{"compound": "CoAl (110) coating on NaF (110)", "method": "ML-r2SCAN+rVV10", "separation between the metal and substrate slabs [Å]": 2.3}
{"compound": "Sr (111) coating on LaOCl (001)", "method": "ML-r2SCAN+rVV10", "separation between the metal and substrate slabs [Å]": 2.7}
{"compound": "Be(0001) on Si-ended V3Si(111) (A15 structure)", "method": "ML-r2SCAN+rVV10", "separation between the metal and substrate slabs [Å]": 1.4}
{"compound": "Ag (001) coating on B-terminated AlB2 (10−14)", "method": "ML-r2SCAN+rVV10", "separation between the metal and substrate slabs [Å]": 1.6}
{"compound": "Sn (100) coating on YVO4 (100)", "method": "ML-r2SCAN+rVV10", "separation between the metal and substrate slabs [Å]": 2.4}
{"compound": "Rh (001) coating on MoB2 (10−14)", "method": "ML-r2SCAN+rVV10", "separation between the metal and substrate slabs [Å]": 1.7}
{"compound": "Li(110) on VSi2(11−21) (C40 structure)", "method": "ML-r2SCAN+rVV10", "separation between the metal and substrate slabs [Å]": 1.9}
{"compound": "TiN (001) coating on Ni2B (112)", "method": "ML-r2SCAN+rVV10", "separation between the metal and substrate slabs [Å]": 1.8}
{"compound": "W (110) coating on YOF (0001)", "method": "ML-r2SCAN+rVV10", "separation between the metal and substrate slabs [Å]": 2.3}
{"compound": "Au (001) coating on SrF2 (111)", "method": "ML-r2SCAN+rVV10", "separation between the metal and substrate slabs [Å]": 2.6}
{"compound": "K (110) coating on PbWO4 (101)", "method": "ML-r2SCAN+rVV10", "separation between the metal and substrate slabs [Å]": 2.0}
{"compound": "Cu(111) on C-ended Ti3AlC(001) (antiperovskite structure)", "method": "ML-r2SCAN+rVV10", "separation between the metal and substrate slabs [Å]": 1.9}